Properties predicted by machine learning for possibly hypothetical materials (not simulated directly)

Formula & Space group & System & Method & Remark & Result \\
\hline
amorphous Se₃₈As₃₁Si₂₅Ge₆ & - & - & ML-r2SCAN+rVV10 & a learned potential made the glass & formation energy -0.15 eV/atom \\
Al1 S9 Sb1 Y4 & Aea2 & - & ML-r2SCAN meta-GGA & - & heat of formation -1.86 eV/atom \\
Cu4 In2 La1 Te1 & R3̄m & (101̄7) facet & ML-r2SCAN meta-GGA & - & specific surface energy 0.69 J m-2 \\
Re4Mn & R-3m & - & ML-r2SCAN meta-GGA & - & bare plasma frequency ω_pl 5.16 eV \\
YCrWO6 & P-31c & Y migration by the vacancy mechanism, charge: 3, path: the easiest & ML-HSE06 on a learned potential's paths & - & activation barrier for hopping 3.22 eV \\
Br2 Cs1 O3 Se1 Y1 & P2₁/c & - & ML-HSE06 hybrid DFT & - & estimated VBM–CBM gap 5.62 eV \\
tetragonal Ba₂CaWO₆ (101) covered by orthorhombic SrHfO₃ (001), lattice match 4 & - & - & ML-r2SCAN+rVV10 with HSE06 band edges & - & VBO (SrHfO₃ relative to Ba₂CaWO₆) -0.57 eV \\
Cd1 Mg1 S4 Zn2 & P4̄m2 & N substituting for S & an ML model of the study of a defect (r2SCAN, against HSE06's band edges, with one trapped carrier's self-interaction removed) & further charges may be stable & formation energy of the defect with the Fermi level at mid-gap, under growth conditions that favour it 2.25 eV \\